Predictions of a model fitted to DFT for possibly hypothetical materials

Task: estimate the ML-r²SCAN result for BePt2V in P4/mmm.
Answer: predicted bandgap 0.00 eV

Task: estimate the ML-r2SCAN+U+rVV10 result for BaZnCrF7 in P21/c.
Answer: predicted bandgap 4.00 eV